AlPt2Zn9 (P63/mmc) by ML-r2SCAN meta-GGA -> ΔHf -0.30 eV per atom
Yb3Fe5O12 (Ia-3d) by ML-r2SCAN meta-GGA -> ΔHf -2.40 eV per atom